NaLa2MoO6 in P21/c, #14 was studied in ML-r2SCAN+U, where its shear-wave speed cs equals 2.9 km s⁻¹.
Within ML-r²SCAN, Sc5Si2B8 in P4/mbm, #127 is found to have a universal anisotropy factor AU of 0.20.
Within ML-r2SCAN + SOC, Cs2MgAt4 in I4/mmm is found to have a spin splitting ΔEVB of 0.0 meV.
P213 RuSi(100) on P2/c ScTaO4(010) was studied in ML-r2SCAN+rVV10, where its shortest interatomic distance across the interface equals 1.8 angstrom.
Within ML-r²SCAN, MoRh2Ca in P4/mmm, #123 is found to have a d ln M/d ln V of 4.9.
A substitutional Ir impurity at the Mg site in BaMg5As4 in P-3m1, #164 was studied in ML-HSE (remark: further charges may be stable), where its Ec − ε(0/-) equals 0.5 eV.
tetragonal tungsten disilicide (110) on a cubic ScPt3(100) substrate was studied in ML-r2SCAN+rVV10, where its V_CPD equals -0.9 eV.
LaAuAl2 in Cmcm was studied in ML-r²SCAN, where its localised surface plasmon Q factor (−ε1/ε2) for 633 nm light equals 0.0.
Within ML-r²SCAN, Mg2OF2 in P42/nmc, #137 is found to have an electron effective mass along the c axis of 0.5 m₀.
A substitutional Cl impurity at the S site in copper tungsten sulfide (Cu2WS4) in I-42m, #121 was studied in ML-r2SCAN+rVV10 with HSE06 band edges (remark: further charges may be stable), where its Ec − ε(+/0) equals 1.1 eV.
Within ML-r2SCAN+rVV10, AgPd3S4 in P42/m (remark: probably metallic, and in good metals electrons carry most of the heat) is found to have a κph,min of 0.69 W/(m K).
Y3Th6Bi2Sb3 in Fm-3m was studied in ML-r2SCAN+rVV10, where its F_vib including zero-point energy at 600 K equals -238 meV per atom.
Within ML-r²SCAN, TlBiMo2O8 in P-3m1, #164 is found to have an effective hole mass parallel to the ab plane of 2.5 m₀.
Within ML-r²SCAN, Mn6Al7Co6Ge33C in Fd-3m, #227 is found to have a F_vib including zero-point energy at 100 K of 33 meV per atom.
Within ML-r²SCAN, Ca3AuSn3Si2 in P-62m is found to have a reflectivity for light of wavelength 450 nm of 56 %.
Within ML-r²SCAN, HfMnNi6 in P63/mmc, #194 is found to have a ρ0 × λ of 14 ×10⁻¹⁶ Ω m².
Within ML-r²SCAN, Sr2SbRuO6 in Fm-3m, #225 is found to have a maximum phonon gap width Δω_max of 106 1/cm.
CaMgCu2Sb in Pbcn was studied in ML-r²SCAN, where its localised surface plasmon Q factor (−ε1/ε2) for 633 nm light equals 0.0.
BaZnGa2Ge in Imm2, #44 was studied in ML-r²SCAN, where its percentage of solar radiation absorbed by an opaque slab equals 42 %.
Within ML-r²SCAN, Ca2Pd3Cu2 in C2/m, #12 is found to have a universal anisotropy factor AU of 0.9.
Within ML-r²SCAN, Hf5TaSb4 in P4/m, #83 is found to have an inverse volume compressibility of 109 GPa.
Within ML-r2SCAN+rVV10 with HSE06 band edges, the tetragonal barium ditelluride (101)/rhombohedral indium fluoride (10-14) heterojunction is found to have a conduction band step from InF3 to BaTe2 of 0.3 eV.
Within ML-r²SCAN, ZrNiP in P63/mmc, #194 (remark: probably metallic, and in good metals electrons carry most of the heat) is found to have a κph,min of 1.4 W/(m K).
MgBe3CdHg3S8 in I-42d, #122 was studied in ML-r²SCAN, where its F_vib including zero-point energy at 50 K equals 45 meV per atom.
BaPt3ZnSi in P6/mmm, #191 was studied in ML-r²SCAN, where its lowest plasmon energy ħω_pl equals 12 eV.
A substitutional N impurity at the O site in hafnium zirconate (HfZrO4) in P-1, #2 (in the growth limit that most favours this defect) was studied in ML-r2SCAN with HSE06 band edges (remark: further charges may be stable), where its defect formation energy of the +2 charge state for EF at the valence band edge equals -1.0 eV.
Within ML-r²SCAN, ScTaNb2Pt4 in Pmm2, #25 is found to have a square root of the mean-square Fermi velocity of 4.6 ×10⁵ m/s.
rubidium monogermanide (RbGe) in I41/acd, #142 was studied in ML-r²SCAN, where its longitudinal acoustic velocity equals 2.7 km s⁻¹.
Ti5NMo4 in P4/mmm, #123 was studied in ML-r²SCAN, where its reflectivity for light of wavelength 650 nm equals 56 %.
Within ML-r²SCAN, ScMnAl2 in P4/mmm, #123 is found to have a mean imaginary dielectric constant ε₂ due to interband transitions at wavelengths of 800 to 2500 nm of 33.
CsNi2CoO6 in Cmcm, #63 was studied in ML-HSE, where its electronic polarizability equals 20 Å³ per formula unit.
BaZr2Co4Ge4 in Immm, #71 was studied in ML-r²SCAN, where its ratio of absorption cross-section to particle volume for a small sphere suspended in water at wavelengths of 700 to 1350 nm equals 4.8 μm²/μm³.